Surrogate-model predictions

| Formula | Theory | Remark | Result |
|---|---|---|---|
| film of cubic Co2MnGa(111) on cubic BaSe(100) | ML-r2SCAN+rVV10 | this method failed a lab check: work of separation | work of interfacial separation 1.3 J/m2 |
| Ni(001) on LaOBr(001) (matlockite structure) | ML-r2SCAN+rVV10 | this method failed a lab check: a work of adhesion's change between two substrates | work of separation (WoS) 0.7 J/m2 |
| film of hexagonal GaN(10-10) on tetragonal Cu2ZnGeS4(001) | ML-r2SCAN+rVV10 | - | work of interfacial separation 0.9 J/m2 |
| film of rhombohedral KLaTe2(10-14) on cubic Ca3SnO(100) | ML-r2SCAN+rVV10 | - | work of interfacial separation 1 J/m2 |
| film of rhombohedral Ti8C5(0001) on CsCl-type TmTl(111) | ML-r2SCAN+rVV10 | - | work of interfacial separation 2.9 J/m2 |
| Fm-3m ScB12(111) on P42/mnm CoGa3(111) | ML-r2SCAN+rVV10 | - | work of interfacial separation 3 J/m2 |
| P6/mmm TaB2(10-12) on Fd-3m LaMg2(100) | ML-r2SCAN+rVV10 | - | work of interfacial separation 3.4 J/m2 |
| Fm-3m Cu(100) on Pm-3m Fe4N(100) | ML-r2SCAN+rVV10 | - | work of interfacial separation 3.6 J/m2 |
| film of fcc Th(110) on fergusonite GdNbO4(010) | ML-r2SCAN+rVV10 | this method failed a lab check: work of separation | work of interfacial separation 1.5 J/m2 |
| I4/mmm TiGa3(112) on P-62m Pd2Ge(10-10) | ML-r2SCAN+rVV10 | - | work of interfacial separation 2.7 J/m2 |
| film of perovskite GdGaO3(001) on cubic La2Hf2O7(110) | ML-r2SCAN+rVV10 | - | work of interfacial separation 1.2 J/m2 |
| film of hexagonal Zr(0001) on rhombohedral ZnSnO3(11-20) | ML-r2SCAN+rVV10 | this method failed a lab check: work of separation | work of interfacial separation 4.8 J/m2 |
| film of C49 ZrSi2(010) on cubic BaS(100) | ML-r2SCAN+rVV10 | this method failed a lab check: work of separation | work of interfacial separation 1.1 J/m2 |
| film of tetragonal CuAlS2(110) on pyrochlore La2Zr2O7(110) | ML-r2SCAN+rVV10 | - | work of interfacial separation 1 J/m2 |
| film of cubic ScSe(100) on tetragonal Hf3Te2(001) | ML-r2SCAN+rVV10 | - | work of interfacial separation 0.6 J/m2 |
| film of orthorhombic Mo2C(010) on cubic HoTl(111) | ML-r2SCAN+rVV10 | - | work of interfacial separation 3.4 J/m2 |